Approximate values from a learned model for possibly hypothetical materials (not simulated directly):

When an a-Zr0.9Tl0.1O1.95/Si gate stack is calculated with ML-r²SCAN with hybrid band edges (remark: a learned potential made the glass; this method failed a lab check), the electron barrier is 1.0 eV.
We ran ML-r²SCAN with hybrid band edges on an a-Nd2O3/GaP gate stack (remark: a learned potential made the glass; this method failed a lab check; 4f levels left out) and found that its electron barrier is 1.1 eV.
When amorphous Y0.8Mg0.2O1.4 on 3C-SiC is calculated with ML-r²SCAN with hybrid band edges (remark: a learned potential made the glass; this method failed a lab check), the electron barrier is 2.7 eV.
We ran ML-r²SCAN with hybrid band edges on amorphous Ti0.7Mg0.3O1.7 on GaSb (remark: a learned potential made the glass; this method failed a lab check) and found that its electron barrier is 1.1 eV.